Q: What does ML-r2SCAN with HSE06's shift give for a-Hf18.2Ti9.6La6.5O65.6 (remark: a learned potential made the glass; this method failed a lab check)?
A: The predicted Eg (Tauc) is 4.44 eV.

Task: estimate the ML-r2SCAN+rVV10 result for the Tl (0001)–ML MoS2 interface.
Answer: unrelaxed separation energy per unit area 0.50 J/m^2

Q: What does ML-HSE06 give for the (10-1) surface of sodium calcium neptunium selenide (Na2CaNpSe4) (P2/m) (from the bulk band edges)?
A: The valence band maximum below the vacuum level is 5.41 eV.

Task: estimate the ML-r2SCAN+rVV10 result for a Fm-3m Pt (100)/P63/mmc Ti2AlN (0001) stack (remark: this method failed a lab check).
Answer: ideal work of separation (W_sep) 6.88 J/m^2

Task: estimate the ML-r²SCAN result for a Zr2Ga contact on diamond (001).
Answer: specific interfacial energy 2.99 J/m^2

Q: What does an ML model of a dielectric-dependent hybrid with spin–orbit coupling give for β-Al0.5In0.5GaO3/β-(Al0.75Sc0.25)2O3, coherently strained to (010)-oriented β-Al1.25Ga0.75O3 (remark: this method failed a lab check)?
A: The conduction band lineup (β-Al1.5Sc0.5O3 measured from β-Al0.5In0.5GaO3) is 2.12 eV.

Q: What does ML-r2SCAN+rVV10 give for a R-3 MgPdF6 (11-20)/Fm-3m BaO (100) stack (remark: this method failed a lab check)?
A: The ideal work of separation (W_sep) is 1.17 J/m^2.

Q: What does ML-r²SCAN give for the (01-15) surface of Li-Rh-Tl compound Li3Rh3Tl2 (R3m)?
A: The NH2 adsorption energy (r2SCAN) is -0.87 eV.

Q: What does ML-PBEsol give for Au8 P1 Y2 Zr5 (Fd-3m)?
A: The shear modulus G is 32.5 GPa.

Q: What does ML-r2SCAN+rVV10 give for lithium protactinium tin telluride (Li3PaSn2Te6) (C2/m)?
A: The formation enthalpy is -0.82 eV atom⁻¹.

Q: What does ML-r2SCAN+rVV10 with HSE06 band edges give for a film of Ta (110) on ZnO (11−20) (wurtzite structure)?
A: The n-type Schottky barrier height is -0.26 eV.

Q: What does ML-r2SCAN with hybrid band edges give for amorphous Al0.6B0.4O1.5 on 4H-SiC (remark: a learned potential made the glass; this method failed a lab check)?
A: The conduction-edge offset (barrier for electrons) is 1.74 eV.